ordered Mg0.75Zn0.25S (space group P-43m, no. 215), Li atom occupying a Zn lattice site (LiZn) by ML-DD-RSH-CAM (remark: further charges may be stable) → acceptor ionization energy (0/-1) 1.42 eV
Sb2Se3 (space group C2/m, no. 12), As atom occupying a Se lattice site (AsSe) by ML-HSE06 (remark: further charges may be stable) → acceptor ionization energy (0/-1) 0.02 eV
Sn2O(SeN2) (space group Pccn, no. 56), N-on-Sn antisite defect (NSn) by ML-HSE06 (remark: further charges may be stable) → acceptor ionization energy (0/-1) 0.40 eV
barium gallium niobium oxide (Ba2GaNbO6) (space group Fm-3m, no. 225), K atom occupying a Ba lattice site (KBa) by ML-r2SCAN with HSE06 band edges (remark: further charges may be stable) → acceptor ionization energy (0/-1) 0.52 eV